Estimated by a model fitted to DFT

Task: estimate the surrogate hybrid DFT (HSE06) result for P on Hf's site next to Ti on Hf's site in monoclinic HfO2 in P21/c.
Answer: association energy for neutral pair from neutral constituents (isolated defects minus complex) 1.01 eV

Task: estimate the ML-hybrid DFT (HSE06) result for the complex formed by a carbon dopant on an aluminum site and a hydrogen interstitial defect in AlN.
Answer: association energy for neutral pair from neutral constituents (isolated defects minus complex) 4.66 eV

Q: What does estimated hybrid DFT (HSE06) give for the complex formed by a chlorine interstitial defect and an iron interstitial defect in Si?
A: The association energy for Cl_i^{×} + Fe_i^{×} → (Cl_i-Fe_i)^{×} (isolated defects minus complex) is 0.7 eV.

Q: What does estimated hybrid DFT (HSE06) give for C on Si's site next to Y on Si's site in β-Si3N4 in P63/m?
A: The association energy for C_Si^{×} + Y_Si^{×} → (C_Si-Y_Si)^{×} (isolated defects minus complex) is 1.55 eV.

Q: What does estimated hybrid DFT (HSE06) give for the complex formed by a nickel dopant on a germanium site and a zinc dopant on a germanium site in quartz-type GeO2?
A: The association energy for Ni_Ge^{×} + Zn_Ge′′ → (Ni_Ge-Zn_Ge)′′ (isolated defects minus complex) is 0.61 eV.

Task: estimate the surrogate hybrid DFT (HSE06) result for B on Cu's site next to Lu on Cu's site in Cu2O in Pn-3m.
Answer: association energy for B_Cu^{•} + Lu_Cu^{•} → (B_Cu-Lu_Cu)^{••} (isolated defects minus complex) 0.5 eV

Task: estimate the ML-hybrid DFT (HSE06) result for S on C's site next to interstitial Cr in 4H-SiC in P63mc.
Answer: association energy for EF at the VBM (isolated defects minus complex) -2.01 eV

Task: estimate the ML-predicted hybrid DFT (HSE06) result for the complex formed by an aluminum dopant on a tungsten site and a phosphorus dopant on a tungsten site in 2H-S2W.
Answer: association energy for Al_W′′ + P_W′ → (Al_W-P_W)′′′ (isolated defects minus complex) -0.54 eV

Q: What does ML-estimated hybrid DFT (HSE06) give for Bi on Ge's site next to interstitial vanadium (V, which isn't a vacancy) in diamond-cubic Ge in Fd-3m?
A: The association energy for Bi_Ge^{•} + vanadium_i^{•} → (Bi_Ge-vanadium_i)^{••} (isolated defects minus complex) is -0.07 eV.

Task: estimate the ML-estimated hybrid DFT (HSE06) result for a vacancy of Hf next to interstitial Fe in HfZrO4 in Pc (an ordered alloy).
Answer: association energy for neutral pair from neutral constituents (isolated defects minus complex) 7.25 eV

Q: What does surrogate hybrid DFT (HSE06) give for the complex formed by an arsenic dopant on an oxygen site and a magnesium dopant on a zinc site in GaInO4Zn in No. 10 (ordered alloy)?
A: The association energy for As_O′ + Mg_Zn^{×} → (As_O-Mg_Zn)′ (isolated defects minus complex) is -0.18 eV.

Q: What does ML-hybrid DFT (HSE06) give for La on Ga's site next to Se on O's site in β-Ga2O3 in C2/m?
A: The association energy for neutral pair from neutral constituents (isolated defects minus complex) is -0.12 eV.

Q: What does ML-estimated hybrid DFT (HSE06) give for Ge on Ga's site next to Mn on Ga's site in wurtzite GaN in P63mc?
A: The association energy for EF at the VBM (isolated defects minus complex) is -0.79 eV.

Q: What does surrogate hybrid DFT (HSE06) give for the complex formed by a sodium dopant on a boron site and a selenium dopant on a nitrogen site in hexagonal BN?
A: The association energy for neutral pair from neutral constituents (isolated defects minus complex) is 5.71 eV.

Q: What does ML-hybrid DFT (HSE06) give for the complex formed by a sodium dopant on an aluminum site and a missing aluminum atom in alpha-Al2O3 in No. 167?
A: The association energy for Na_Al′′ + V_Al′′′ → (Na_Al-V_Al)′′′′′ (isolated defects minus complex) is -1.63 eV.

Q: What does ML-hybrid DFT (HSE06) give for the complex formed by a strontium dopant on a calcium site and a carbon interstitial defect in CaF2 in No. 225?
A: The association energy for Sr_Ca^{×} + C_i^{•} → (Sr_Ca-C_i)^{•} (isolated defects minus complex) is 0.2 eV.